Predictions of a model fitted to DFT for real and hypothetical materials (not calculations).

Within ML-r2SCAN with HSE06 band edges, the point defect Cr_Ge in La3CuGeS7 (space group P6_3, No. 173) (in the growth that favours it most) (remark: further charges may be stable) is found to have an E_form (E_F at midgap) of 0.45 eV.

The point defect V_O in La3BaO7 (space group Cmcm, No. 63) was studied in an ML model of the study of a defect (r2SCAN, against HSE06's band edges) (remark: further charges may be stable), where its ΔH_f of the defect at E_F = E_VBM + E_g/2 in its most favorable growth limit equals 0.32 eV.

Within ML-r2SCAN with HSE06 band edges, the point defect V_Y in YMg3P3 (space group P6_3/mmc, No. 194) (in the growth that favours it most) (remark: further charges may be stable) is found to have an E_form (E_F at midgap) of 3.08 eV.

The point defect P_Se in ScSe2 (space group C2/m, No. 12) (in the growth that favours it most) was studied in ML-r2SCAN with HSE06 band edges (remark: further charges may be stable), where its E_form (E_F at midgap) equals 1.94 eV.

The point defect H_i in Al2Ge2O7 (space group C2/c, No. 15) (in the growth that favours it most) was studied in ML-r2SCAN with HSE06 band edges (remark: further charges may be stable), where its E_form (E_F at midgap) equals 0.43 eV.

Within an ML model of the study of a defect (r2SCAN, against HSE06's band edges), the point defect Cr_Bi in Bi2Al4O9 (space group Pbam, No. 55) (remark: further charges may be stable) is found to have a ΔH_f of the defect at E_F = E_VBM + E_g/2 in its most favorable growth limit of 1.84 eV.

Within ML-r2SCAN+rVV10 with HSE06 band edges, the point defect V_Se in CsGdSeS (space group P6_3mc, No. 186) (in the growth that favours it most) (remark: further charges may be stable) is found to have an E_form (E_F at midgap) of -0.44 eV.

Dy on Cd's site in CdZn4Te4S (space group Imm2) (in the growth that favours it most) was studied in ML-r2SCAN+rVV10 with HSE06 band edges (remark: further charges may be stable), where its E_form (E_F at midgap) equals 1.47 eV.

Within ML-r2SCAN with HSE06 band edges, the point defect Cr_Ca in walstromite (BaCa2Si3O9) (in the growth that favours it most) (remark: further charges may be stable) is found to have an E_form (E_F at midgap) of 1.08 eV.

As on Sn's site in Ta2FePtSn2 (space group I-42d) (in the growth that favours it most) was studied in ML-r2SCAN with HSE06 band edges (remark: further charges may be stable), where its E_form (E_F at midgap) equals 0.95 eV.

Within ML-r2SCAN with HSE06 band edges, the point defect O_Be in Ti2Be7Hg7Bi2O21 (space group P4/mmm, No. 123) (in the growth that favours it most) (remark: further charges may be stable) is found to have an E_form (E_F at midgap) of 3.03 eV.

Within ML-r2SCAN with HSE06 band edges, the point defect N_O in minrecordite CaZn(CO3)2 (in the growth that favours it most) (remark: further charges may be stable) is found to have an E_form (E_F at midgap) of 2.65 eV.

Al on Ge's site in Li2CdGeS4 (space group Pmn21) (in the growth that favours it most) was studied in ML-r2SCAN with HSE06 band edges (remark: further charges may be stable), where its E_form (E_F at midgap) equals 0.27 eV.

Within an ML model of the study of a defect (r2SCAN, against HSE06's band edges), the point defect N_O in LaTaO4 (space group Pbcm, No. 57) (remark: further charges may be stable) is found to have a ΔH_f of the defect at E_F = E_VBM + E_g/2 in its most favorable growth limit of 1.53 eV.

The point defect V_Sr in SrP3 (space group C2/m, No. 12) (in the growth that favours it most) was studied in ML-r2SCAN with HSE06 band edges (remark: further charges may be stable), where its E_form (E_F at midgap) equals 1.46 eV.

Within ML-r2SCAN with HSE06 band edges, Yb on Ca's site in CaMg3SiN4 (space group I41/a) (in the growth that favours it most) (remark: further charges may be stable) is found to have an E_form (E_F at midgap) of 0.10 eV.